compound, space group, method, remark, result
a-Si0.77B0.14Y0.09O1.885, -, ML-r2SCAN+rVV10, a learned potential made the glass, density 2.44 g/cm3
Ni3GeAs, "P-6m2, no. 187", ML-r2SCAN, -, predicted energy gap 0.00 eV